These calculated values have been blurred a little, so none is exact.

With exchange and correlation described by approximate DFT (r2SCAN), the unrelaxed work of separation for a crystalline MoZr/a-HfO2 gate stack, with 7 O/nm² at the interface (remark: a learned potential made the glass) is about 3.33 J/m².
Result for migration of the Zn_Pt–Va_Pt pair in fcc Pt (#225), approximate DFT (r2SCAN) level, activation energy of diffusion: about 1.6 eV.
The approximate hybrid DFT (HSE06) prediction for the binding energy (positive if they attract) (between neutral defects) of a N dopant on an O site complexed with a Ta dopant on a Zr site (NO–TaZr) in monoclinic ZrO2 is 3.34 eV.
At the approximate HSE06 + SOC level, the segregation energy from the bulk for Se replacing Si in atomic layer 5 of the interface between amorphous Ti0.50(Si,Ge)0.50 and Si0.5Ge0.5 (site 3, coordinated to 1 Ge and 3 Si, wide sample 3) is -0.8 eV.
The approximate hybrid DFT (HSE06) shift of the band offsets (GaAs less Ge) for substitutional C on the Ge site at the GaAs/Ge(001) interface (areal density 1.55 × 10¹⁴ cm⁻²) is about 0.1 eV.
With exchange and correlation described by approximate r2SCAN (VASP, relaxed), the segregation energy from the bulk for P-doped a-Ti0.50(Si,Ge)0.50/Si0.5Ge0.5 contact sample 3 (dopant on Si site 2, plane 2, coordination: 2 Ge + 2 Si) is -0.73 eV.
Applied to gold in tungsten at 450 K, approximate DFT (r2SCAN) gives the free energy of segregation to grain boundaries as -1.8 eV.
Density functional theory with approximate PBE0 puts the binding energy (positive if they attract) (N_O(+1) + Y_Hf(-1) → N_O–Y_Hf(0)) for a N dopant on an O site complexed with an Y dopant on a Hf site (NO–YHf) in HfO2 (#29) at 0.12 eV.
In the case of a N dopant on an O site complexed with an Y dopant on a Zr site (NO–YZr) in zircon-type ZrSiO4, the lowest energy found relative to the nearest pair (charge -2, 4.25 Å apart) from approximate DFT (r2SCAN) is -0.39 eV.
For a MoSTe/WSSe van der Waals heterostructure, we find the approximate r2SCAN+rVV10 with HSE06 band edges electron barrier from the lower sheet into the upper to be 0.13 eV.
Turning to the second variant of the (11-24) grain boundary in ruthenium with both its loosely packed atom and its tightly packed atom missing, the approximate r2SCAN (Ansatz, on a learned potential's structure, mesh ang: 32) segregation energy per defect amounts to -1.07 eV.
Note that the approximate r2SCAN+rVV10 with HSE06 band edges electron barrier for Bi2Te3(0001) contacted by hexagonal C(0001) (remark: this method failed a lab check: a barrier's change between two metals on one substrate) is about -0.73 eV.
According to approximate DFT (r2SCAN), the shift of the band offsets (Al0.25Ga0.75As less GaAs) for In in place of Al or Ga at the interface of Al0.25Ga0.75As on GaAs(001) (1.56×10¹⁴ per cm²) equals 0.01 eV.
For the H interstitial at the interface between the Si layer and the underlying Si0.75Ge0.25(001) (areal density 1.66 × 10¹⁴ cm⁻²) (remark: the alloy is an ordered stand-in), we find the approximate DFT (r2SCAN) segregation energy (from the interior of Si0.75Ge0.25) to be -0.01 eV.
At the approximate hybrid DFT (HSE06) level, the transition level below conduction band (0/-2) for an O dopant on a N site complexed with an O dopant on a N site (ON–ON) in β-Si3N4 (#176) (remark: the host may rearrange around O_N–O_N(-2)) is about 1.64 eV.
